Surrogate-model predictions for real and hypothetical materials (not simulated directly)

We ran ML-DFT (r2SCAN) on ScMnTl2S6 (space group #15) and found that its zero-point energy is 33 meV atom⁻¹. We ran ML-DFT (r2SCAN) on Ag2ZnGeSeS3 (space group #8) and found that its zero-point energy is 32 meV atom⁻¹. When Y7Cr8GaN24 (space group #15) is calculated with ML-DFT (r2SCAN), the zero-point energy is 77 meV atom⁻¹. We ran ML-DFT (r2SCAN) on Ca3BCNCl2 (space group #62) and found that its zero-point energy is 62 meV atom⁻¹. We ran ML-r²SCAN+U on CaY2Fe7As3O21 (space group #146) and found that its zero-point energy is 67 meV atom⁻¹. We ran ML-DFT (r2SCAN) on Ag2AsO4 (space group I4/mmm) and found that its zero-point energy is 56 meV atom⁻¹. We ran ML-r²SCAN+U on KCu3Ni3Ga(P2O7)4 (space group #1) and found that its zero-point energy is 91 meV atom⁻¹. When ordered Mg0.25Cd0.25Zn0.5Te (space group #121) is calculated with ML-r²SCAN+rVV10, the zero-point energy is 24 meV atom⁻¹. We ran ML-DFT (r2SCAN) on Ba3Mo2N6 (space group #44) and found that its zero-point energy is 60 meV atom⁻¹. We ran ML-DFT (r2SCAN) on Ca2Mg2As2O (space group #139) and found that its zero-point energy is 41 meV atom⁻¹. We ran ML-DFT (r2SCAN) on Ca2Si7O16 (space group #148) and found that its zero-point energy is 98 meV atom⁻¹. When Sr2BeSi2O7 (space group P-421m) is calculated with ML-DFT (r2SCAN), the zero-point energy is 87 meV atom⁻¹.